tetragonal Al1 Sb2 Sc1 (No. 115), (1 1 2) surface plane, from the bulk band edges | ML-r²SCAN+rVV10 | ionization potential (IP): 4.94 eV
triclinic Ge6 Ti1 (No. 2) | ML-DFT-r2SCAN | ΔH$_{f}$: -0.07 eV/atom
Cu(001) on YOF(0001) (rhombohedral oxyfluoride structure) | ML-r²SCAN+rVV10 (remark: this method failed a lab check) | work of interfacial separation per unit area: 0.48 J m-2
Ir (001)/BaO (110) (rock salt structure) | ML-r²SCAN+rVV10 with HSE06 band edges | n-type Schottky barrier height: 1.04 eV